| compound | method | remark | result |
|---|---|---|---|
| amorphous Si$_{0.69}$Ta$_{0.25}$Ti$_{0.06}$O$_{1.085}$N$_{0.694}$ | ML-r²SCAN | a learned potential made the glass | predicted electronic band gap taking tail states into account 2.2 eV |
| amorphous Si$_{16}$As$_{43}$Te$_{26}$Se$_{15}$ | ML-HSE | a learned potential made the glass | predicted band gap excluding tail states 1.8 eV |
| amorphous Ti51Al37Si12 oxide | ML-r²SCAN | a learned potential made the glass | predicted electronic band gap taking tail states into account 2.9 eV |
| amorphous 71GeO$_{2}$·16.8Y$_{2}$O$_{3}$·12.3Sc$_{2}$O$_{3}$ | ML-r²SCAN | a learned potential made the glass | predicted electronic band gap taking tail states into account 3.9 eV |
| amorphous Si$_{0.71}$Ta$_{0.29}$O$_{1.56}$N$_{0.39}$ | ML-HSE | a learned potential made the glass | predicted electronic band gap taking tail states into account 3.6 eV |
| amorphous Si28Se54Te18 | ML-r2SCAN+D3 | a learned potential made the glass | predicted band gap excluding tail states 1.9 eV |
| amorphous As$_{46}$Sb$_{23}$Se$_{3}$S$_{28}$ | ML-HSE | a learned potential made the glass | predicted band gap excluding tail states 1.8 eV |
| amorphous Ge$_{0.57}$Al$_{0.35}$Y$_{0.08}$O$_{0.911}$N$_{0.583}$ | ML-HSE | a learned potential made the glass | predicted electronic band gap taking tail states into account 3.7 eV |
| amorphous 86Al$_{2}$O$_{3}$·14Sc$_{2}$O$_{3}$ | ML-r²SCAN | a learned potential made the glass | predicted electronic band gap taking tail states into account 4.2 eV |
| amorphous Si43Y36Al21 oxide | ML-r²SCAN | a learned potential made the glass | predicted electronic band gap taking tail states into account 4.6 eV |
| amorphous Ga$_{91}$Si$_{9}$ | ML-r2SCAN+D3 | a learned potential made the glass | predicted band gap excluding tail states 1.8 eV |
| amorphous Ge$_{7}$As$_{41}$Se$_{52}$ | ML-HSE | a learned potential made the glass | predicted band gap excluding tail states 2.2 eV |
| amorphous AlO$_{1.054}$N$_{0.297}$ | ML-HSE | a learned potential made the glass | predicted electronic band gap taking tail states into account 4.1 eV |
| amorphous 81.1SiO$_{2}$·8.1Ta$_{2}$O$_{5}$·10.8MgO | ML-r²SCAN | a learned potential made the glass | predicted electronic band gap taking tail states into account 3.9 eV |
| amorphous Si$_{0.55}$Al$_{0.45}$O$_{1.497}$N$_{0.185}$ | ML-r²SCAN | a learned potential made the glass | predicted electronic band gap taking tail states into account 3.9 eV |
| amorphous 73.4SiO$_{2}$·22.8Ta$_{2}$O$_{5}$·3.8Al$_{2}$O$_{3}$ | ML-HSE | a learned potential made the glass | predicted electronic band gap taking tail states into account 5.1 eV |